These calculated values have been blurred a little, so none is exact.

The predicted binding energy (positive if they attract) (between neutral defects) for a hydrogen–hydrogen defect pair (H_{i}–H_{i}) in gallium(III) nitride, using approximate DFT-HSE06, is about 3.10 eV.
As for Hf migration by the vacancy mechanism in TiO2 (I41/amd, anatase, on Ti's site, paired with a vacancy of Ti, charge -4) (remark: The r2SCAN search in 216 sites also met a path whose top is at only about 2.3 eV), the migration barrier (within the (1 0 -1) plane) with approximate DFT-r2SCAN comes out at about 3.02 eV.
Next is Zn0.75Cd0.25Te/MgSe0.6875Te0.3125 on GaSb(001), where approximate HSE06 + spin-orbit coupling puts the hole barrier from the first layer into the second at 0.91 eV.
For an interstitial oxygen impurity at the film-substrate interface of Si0.75Ge0.25 on Si(001) (impurity sheet density 1.69×10¹⁴ cm⁻²) (remark: the alloy is an ordered stand-in; a nearly equal site gives another shift), approximate DFT-HSE06 gives the segregation energy (from the interior of Si) as 0.0 eV.
